Estimates, from a fitted model

# ML-estimated melting point [K]; ML-estimated tensile modulus [GPa]; ML-estimated highest phonon frequency [cm⁻¹]; ML-estimated Debye temperature [K]; ML-estimated volume per atom [Å³]
Ca₂S₃: 1399 70 410 357 23
NiC₂: 1413 256 1065 635 8.3
SnCl₄: 290 11.8 402 135 32
Rb₃TeF: 995 29.5 181 176 34
Co₃Rb₂Br₈: 718 16.5 247 130 30
K3Na6Er: 424 5.9 164 130 48
BaPdF4: 1176 38.5 502 219 17.6
Bi₄SCl₁₀: 648 28.6 334 158 27
AgTcS₄: 1021 47.2 476 225 19.6
Sm26Fe8V9: 988 49.8 217 168 25
Ru₈Sn₉Nd₂₆: 1289 69 178 187 28
FeV₂O₆: 1360 100 901 419 12.0
BrF: 250 15.4 485 144 22
BiBrF8: 406 23.0 668 175 16.0
CdDy: 1447 74 117 212 26
CdEuPSe₄: 1136 41.6 398 183 27
TlI₃: 487 15.2 153 92.1 41
AuPtIO₃: 982 62 662 184 16.9
Li₂P: 1224 75 479 542 15.0
Pt₂Ag₂Mn₆La: 1477 125 259 262 17.5
Pd₄CdCs₂I₁₂: 715 16.5 214 104 38
Ga₂CoNd: 1273 105 255 286 18.8
C₂I₆Se₁₉: 469 18.1 778 130 30
Pb₃TlCl₇: 709 25.9 222 142 27